Machine-learning estimates, not calculations

With ML-estimated r²SCAN+rVV10, we obtain for a Nb2B3(111)/TiAl3(101) stack an ideal work of separation of 3.5 J/m².
With ML-estimated r²SCAN+rVV10, we obtain for a HfB12(111)/TaSb2(001) stack an ideal work of separation of 4.2 J/m².
Calculations on Im-3m V(100) on Im-3m Mo(110) with ML-estimated r²SCAN+rVV10 yield an ideal work of separation of 4.8 J/m².
With ML-estimated r²SCAN+rVV10, we obtain for a ZrCoBi(110)/Cu2SiSe3(010) stack an ideal work of separation of 1.7 J/m².
Calculations on a cubic CsPbBr3(100)/BaZrO3(100) stack with ML-estimated r²SCAN+rVV10 yield an ideal work of separation of 1 J/m².
With ML-estimated r²SCAN+rVV10, we obtain for C2/m TaAs2(10-1) on P-31c Ti6O(0001) an ideal work of separation of 3.3 J/m².
Calculations on a BeAl2O4(010)/BaSnO3(100) stack with ML-estimated r²SCAN+rVV10 yield an ideal work of separation of 1.8 J/m².
Calculations on an IrSi(101)/SrH2(011) stack with ML-estimated r²SCAN+rVV10 (remark: this method failed a lab check: work of separation) yield an ideal work of separation of 1.4 J/m².
With ML-estimated r²SCAN+rVV10, we obtain for a TaC(100)/Cu3Au(100) stack an ideal work of separation of 2.7 J/m².
With ML-estimated r²SCAN+rVV10, we obtain for a CoSn2(110)/rhombohedral LaAlO3(10-14) stack (remark: this method failed a lab check: work of separation) an ideal work of separation of 0.9 J/m².
With ML-estimated r²SCAN+rVV10, we obtain for an AgInO2(01-12)/CaCrO4(110) stack an ideal work of separation of 0.7 J/m².
Calculations on a CdP2(100)/trigonal Pr2O3(01-11) stack with ML-estimated r²SCAN+rVV10 yield an ideal work of separation of 0.8 J/m².
With ML-estimated r²SCAN+rVV10, we obtain for PtSi(111) with a Fe(110) overlayer (remark: this method has passed no lab check, and failed one on pairs that react) an ideal work of separation of 3.5 J/m².
With ML-estimated r²SCAN+rVV10, we obtain for a tetragonal YSi2(103)/Sb(0001) stack an ideal work of separation of 0.6 J/m².
With ML-estimated r²SCAN+rVV10, we obtain for a PrMg2(111)/4H SiC(0001)A stack (remark: this method failed a lab check: work of separation) an ideal work of separation of 4.2 J/m².
Calculations on Li3PO4(110) with a Ga(010) overlayer with ML-estimated r²SCAN+rVV10 (remark: this method failed a lab check: a work of adhesion's change between two substrates) yield an ideal work of separation of 0.4 J/m².